Predictions of a model fitted to DFT for real and hypothetical materials.

| formula | symmetry | method | product of bulk resistivity and mean free path (ρ0λ) along the optimal axis [×10⁻¹⁶ Ω m²] |
|---|---|---|---|
| Hf3Th9Sc4P16 | P2/c | ML-DFT (r2SCAN) | 16.5 |
| Hf4Al5Rh6Au5 | C2/m | ML-DFT (r2SCAN) | 15.4 |
| MoMn4Al3 | P4/mmm | ML-DFT (r2SCAN) | 15.2 |
| Mn6GeAs2S3 | C2/m | ML-DFT (r2SCAN) | 23.5 |
| Mg6Pd2Ag | P-3m1 | ML-DFT (r2SCAN) | 10.1 |
| SrRhAgSn | R3m | ML-DFT (r2SCAN) | 10.0 |
| YAgGa | P-6m2 | ML-DFT (r2SCAN) | 12.3 |
| InTiSn | Pnma | ML-DFT (r2SCAN) | 21.6 |
| MgTa2Co2Ir2Al | Pm | ML-DFT (r2SCAN) | 26.9 |
| Y5Cr5InAg6Pt2 | Cmcm | ML-DFT (r2SCAN) | 18.6 |
| DyZnCoPdAu | Pmmm | ML-DFT (r2SCAN) | 16.2 |
| Ba3La2Ni15Ge4 | Cmmm | ML-DFT (r2SCAN) | 18.0 |
| Ba4Ga3Ni2Ge3Rh4 | C2/m | ML-DFT (r2SCAN) | 18.1 |
| Zn4GaAl7 | P3m1 | ML-DFT (r2SCAN) | 6.76 |
| ordered YSb0.5P0.5 | P4/mmm | ML-DFT (r2SCAN) | 68.2 |
| Sc2MgRh3Si4 | P-4m2 | ML-DFT (r2SCAN) | 11.3 |
| Sr3B9Zn2 | Immm | ML-DFT (r2SCAN) | 17.8 |
| Ba5Ge5Pt2 | C2/m | ML-DFT (r2SCAN) | 20.4 |
| Zr6GaTe2 | P-62m | ML-DFT (r2SCAN) | 24.3 |
| Ti3PaS | Imma | ML-DFT (r2SCAN) | 19.0 |
| Y2Pt4GeSi | Amm2 | ML-DFT (r2SCAN) | 14.2 |
| Ti4NbZr3 | Pmmm | ML-DFT (r2SCAN) | 10.1 |
| La3Au2Ga | P4/mmm | ML-DFT (r2SCAN) | 14.8 |
| Ca3Pd4Mn2 | C2/m | ML-DFT (r2SCAN) | 17.3 |
| MnPt3Ir2 | Cmmm | ML-DFT (r2SCAN) | 9.0 |
| Y2MgPd4In3 | P-4m2 | ML-DFT (r2SCAN) | 11.9 |
| Fe3RuOs4 | Amm2 | ML-DFT (r2SCAN) | 10.3 |
| Ca6Pt2Ga | Immm | ML-DFT (r2SCAN) | 27.7 |
| ErPt12In3 | Pmmm | ML-DFT (r2SCAN) | 11.3 |
| W2MnRu | P4/mmm | ML-DFT (r2SCAN) | 8.8 |
| Y2Ti4Al3N3 | C2/c | ML-DFT (r2SCAN) | 22.0 |
| La3In23Cu7 | P31m | ML-DFT (r2SCAN) | 19.4 |